# Estimates from a network trained on simulations for known or invented materials (not simulated directly)

Compound	Symmetry	Case	Functional	Remark	Result
Ra5Ta4O15	P-3m1	-	ML-HSE06	-	high-frequency dielectric constant ε∞ 4.15
orthorhombic La2NiTiS5	Cmc2_1	-	ML-r²SCAN+rVV10	-	predicted band gap 0.00 eV
hexagonal CaNi3Al2	P6/mmm	-	ML-r2SCAN	-	bulk modulus B0 116 GPa
LiNbO3-type magnesium metastannate	-	Mn at the Sn position (Mn_Sn)	ML-r²SCAN with HSE06 band edges	further charges may be stable	(0/−1) defect level above the top of the valence band 3.47 eV
Ba2CaWO6(110)/LaN(100) junction	-	-	ML-r²SCAN+rVV10 with HSE06 band edges	-	valence band discontinuity ΔEv (positive if higher in Ba2CaWO6) -2.53 eV
La2O2Te(103)/CaF2(110) stack	-	-	ML-r²SCAN+rVV10	this method failed a lab check	ideal work of separation 0.80 J/m2
Fm-3m ZrO2(111) on P63/mmc YSF(10-10), fit 2	-	-	ML-r²SCAN+rVV10 with HSE06 band edges	-	valence band discontinuity ΔEv (positive if higher in ZrO2) -1.23 eV
In4SnS7	Pc	-	ML-r²SCAN+rVV10	-	predicted band gap 2.07 eV